ML estimates for real and hypothetical materials

In4Ga6Fe5Te8S12 (space group No. 121) / ML-r2SCAN+rVV10 / estimated band gap: 0.55 eV